Predictions of a model fitted to DFT (not simulated directly):

Formula	Theory	Remark	Result
a-As10Se12Si11Te67	ML-HSE06	a learned potential made the glass	estimated gap without tail states 1.45 eV
amorphous Si81Al10Y9 oxynitride with 25% N	ML-r2SCAN	a learned potential made the glass	estimated electronic gap counting tail states 3.73 eV
amorphous Al86Si9Ta5 oxide	ML-r2SCAN	a learned potential made the glass	estimated electronic gap counting tail states 4.15 eV
a-Sr0.66Si0.34OxNy (N/(N+O) = 0.3)	ML-r2SCAN	a learned potential made the glass	estimated electronic gap counting tail states 2.29 eV
amorphous La54Si36Ta6Y4 oxynitride with 22% N	ML-r2SCAN	a learned potential made the glass	estimated electronic gap counting tail states 3.29 eV
amorphous Mg34Al27Ta20Si19 oxide	ML-HSE06	a learned potential made the glass	estimated electronic gap counting tail states 5.21 eV
a-Ge15Sb24Se49Si12	ML-HSE06	a learned potential made the glass	estimated gap without tail states 1.82 eV
amorphous Se oxynitride with 20% N	ML-r2SCAN	a learned potential made the glass	estimated electronic gap counting tail states 2.41 eV
amorphous As66La34 oxide	ML-HSE06	a learned potential made the glass	estimated electronic gap counting tail states 4.83 eV
a-Mg0.46Si0.35Al0.19O1.445	ML-r2SCAN	a learned potential made the glass	estimated electronic gap counting tail states 4.15 eV
a-Si0.48Y0.33Ta0.19O1.93	ML-r2SCAN	a learned potential made the glass	estimated electronic gap counting tail states 4.14 eV
a-Si0.75Sr0.19La0.06O1.78	ML-HSE06	a learned potential made the glass	estimated electronic gap counting tail states 5.56 eV
a-Ge45Se28Si4Te23	ML-HSE06	a learned potential made the glass	estimated gap without tail states 1.55 eV
a-Ga13Ge27S57Si3	ML-HSE06	a learned potential made the glass	estimated gap without tail states 2.57 eV
a-Sc0.35Al0.34Si0.31O1.655	ML-HSE06	a learned potential made the glass	estimated electronic gap counting tail states 5.49 eV
amorphous Si96Y4 oxide	ML-HSE06	a learned potential made the glass	estimated electronic gap counting tail states 6.26 eV
a-Al0.56Si0.36Sc0.08O1.68	ML-HSE06	a learned potential made the glass	estimated electronic gap counting tail states 5.59 eV
amorphous Si62La17Y15Sc6 oxide	ML-r2SCAN	a learned potential made the glass	estimated electronic gap counting tail states 4.56 eV
amorphous Sb93Al7 oxide	ML-HSE06	a learned potential made the glass	estimated electronic gap counting tail states 3.45 eV
a-La0.62Si0.38O1.69	ML-HSE06	a learned potential made the glass	estimated electronic gap counting tail states 5.50 eV
a-As35Sb18Se11Si7Te29	ML-HSE06	a learned potential made the glass	estimated gap without tail states 1.52 eV
a-Ga20Ge16Se64	ML-HSE06	a learned potential made the glass	estimated gap without tail states 2.17 eV
a-Al0.75Si0.25O1.625	ML-r2SCAN	a learned potential made the glass	estimated electronic gap counting tail states 4.32 eV
a-Si0.45Sr0.29Al0.22Y0.04OxNy (N/(N+O) = 0.28)	ML-HSE06	a learned potential made the glass	estimated electronic gap counting tail states 4.14 eV
amorphous As47Mg36Sr17 oxide	ML-HSE06	a learned potential made the glass	estimated electronic gap counting tail states 4.72 eV
amorphous Ga41As11Ge8S26Te14	ML-HSE06	a learned potential made the glass	estimated gap without tail states 2.08 eV
a-Si0.91Sr0.09OxNy (N/(N+O) = 0.37)	ML-HSE06	a learned potential made the glass	estimated electronic gap counting tail states 4.37 eV
amorphous Al48La26Ti26 oxide	ML-r2SCAN	a learned potential made the glass	estimated electronic gap counting tail states 3.49 eV
a-As53S35Si12	ML-r2SCAN+D3	a learned potential made the glass	estimated gap without tail states 1.76 eV
a-Si0.79Ta0.21OxNy (N/(N+O) = 0.16)	ML-r2SCAN	a learned potential made the glass	estimated electronic gap counting tail states 2.73 eV
a-Si0.46Y0.45Al0.09OxNy (N/(N+O) = 0.27)	ML-HSE06	a learned potential made the glass	estimated electronic gap counting tail states 4.45 eV
a-Si0.68La0.25Ta0.07O1.91	ML-r2SCAN	a learned potential made the glass	estimated electronic gap counting tail states 4.37 eV